ML-DFT (r2SCAN) predicts that the (103) ScBiO3 surface in #62 has an IP of 5.57 eV. ML-r2SCAN with HSE06 band edges predicts that a C vacancy in C10H8BrNO2 in #2 (remark: further charges may be stable) has a charge-state transition level (0/-) referenced to the VBM of 3.28 eV. ML-r2SCAN+rVV10 predicts that amorphous Mo76Ta24 oxide (remark: a learned potential made the glass) has a Young's modulus of elasticity of 48.7 GPa. ML-r2SCAN with HSE06's shift predicts that amorphous Sn21Y6Sb7Se66 (remark: a learned potential made the glass; this method failed a lab check) has a predicted Tauc gap energy E_T of 1.17 eV. ML-r2SCAN+rVV10 with HSE06 band edges gives Ru on Hf's site in Tl2HfSe3 in P21/m (in the growth that favours it most) (remark: further charges may be stable) a formation energy with the Fermi level at midgap of 0.67 eV. ML-DFT (r2SCAN) predicts that amorphous Fe66B27Ta7 (remark: a learned potential made the glass) has a density of 8.36 g/cm3. ML-PBEsol+SOC predicts that LaThTl21As7Se16 in Amm2 has an electrical resistivity at 300 K of 110 μΩ-cm. ML-HSE06+SOC predicts that the GaP0.25As0.75–Ga0.3125Al0.6875P heterointerface (substrate: Zn0.375Mg0.625S(110)) (remark: this method failed a lab check) has a CBO (Al0.6875Ga0.3125P − GaAs0.75P0.25) of -0.29 eV. ML-r2SCAN on a learned potential's paths gives migration of the vanadium interstitial in V6Cu5 in #194 (path: the easiest) a diffusion barrier of 0.54 eV. ML-r2SCAN+rVV10 predicts that the (010) surface of Be5In4As4Te5 in Imm2 has an IP of 5.22 eV. ML-DFT (r2SCAN) predicts that the (0001) InGeS3 surface in #148 has an IP of 6.50 eV. ML-r2SCAN+rVV10 predicts that amorphous Ag32Ge12Si9S47 (remark: a learned potential made the glass) has a Young's modulus of elasticity of 38.5 GPa.